Estimates, from a fitted model

Columns: ML-estimated total thermal conductivity [W/(m K)]; ML-estimated formation enthalpy [eV/at.]; ML-estimated average volume per atom [Å³]
zinc metagermanate 7.2 -1.94 10.1
TeSe0.75O1.25 1.89 -0.66 20
AsOTe 2.43 -0.62 22
C3H10AsI0.8Br0.2 2.10 -0.14 12.3
NaFeGe3O8 [P-1, #2] 3.39 -1.92 12.7
KAsS2 1.51 -0.73 28
Ca2.98Fe0.02Al2Si3O12H0.28 6.1 -3.40 10.3
AgLi2BO3 2.02 -1.99 10.8
Cd3SeO2 3.97 -1.10 18.7
Zr0.74Ti0.26CoSb [F-43m] 11.8 -0.75 18.2
La0.2Ce0.8O2 [Fm-3m] 7.1 -3.78 13.7
KAg2Sb 2.43 -0.24 26
EuPbS2 1.19 -1.52 27
Cu9SbTe6 0.73 -0.14 21
Ag8SiS5.76Se0.24 [Pna21, #33] 0.248 -0.27 19.9
MoI3N 1.22 -0.19 33